Estimates, from a fitted model

For each compound: ML-estimated elastic constant C12 [GPa]; ML-estimated atomic volume [Å³ per atom]; ML-estimated thermal conductivity [W m⁻¹ K⁻¹]; ML-estimated bulk modulus [GPa]; ML-estimated elastic modulus [GPa]
Mg0.9Mn0.1O2H2 is 45.2, 8.17, 7.8, 44, 84
Ge(WO4)2 (P2_13, no. 198) is 56, 16.00, 3.95, 72, 86
Ti0.99Fe0.01 is 88, 17.53, 21.0, 110, 121
K3LaBr6 is 10.3, 36.8, 0.71, 14, 17.5
Y0.05Gd0.95N1.007O0.015 is 81, 15.40, 5.5, 160, 240
Nb0.7Mo0.3 is 146, 17.16, 66, 200, 152
Ti0.25Ta0.75B1.97 is 124, 8.78, 66, 300, 571
YbNb3 is 76, 20.0, 16.8, 120, 80
Ga2FeSnSeS4 is 27.6, 22.2, 1.35, 44, 58
B0.92Ga0.08N is 133, 8.39, 43.9, 200, 371
ReC is 237, 10.17, 67, 420, 571
MnCr2Pd2Se8 is 31.6, 20.4, 1.58, 49, 57
B2SbMo5 is 159, 13.41, 21.6, 250, 298
Mo3Sb6.3S0.7 is 75, 21.5, 3.06, 120, 156
Fe0.51Ni0.49 is 108, 11.44, 145, 170, 201
VAlLi2 is 38.1, 16.31, 21.7, 44, 62
Sr3Lu2O5Cl2 is 63, 17.74, 2.52, 80, 108
As0.64Rh0.16Co6.32W0.88 is 158, 11.74, 8.2, 210, 243
Fe0.8835Cu0.0465O is 125, 10.12, 4.93, 160, 147
F2 is 3.57, 15.15, 2.33, 4.0, 8.9
Fe0.51Mn0.49 is 94, 11.98, 27.1, 140, 211
Co0.6Fe2.4O4 is 146, 10.32, 7.2, 190, 173
WRhAg is 172, 15.27, 36.6, 220, 242
Al2CoS4 is 51, 18.24, 3.04, 67, 92
pyrochlore Gd2Mn2O7 is 120, 11.33, 4.12, 210, 249
Mn2.7Pd0.3Si is 95, 12.67, 8.1, 130, 187
Ni0.04Pd0.96 is 163, 14.72, 68, 190, 137
Mg3Ge is 27.8, 20.6, 27.3, 49, 73
GaAs0.9Ta0.1O4 is 24.8, 13.66, 4.08, 43, 62
Pr3Hf6Cu19 is 80, 16.09, 19.6, 110, 109
Nb0.8Zr0.2Si2 is 89, 14.88, 24.8, 170, 328
Fe0.62Ni0.38 is 117, 11.88, 69, 130, 141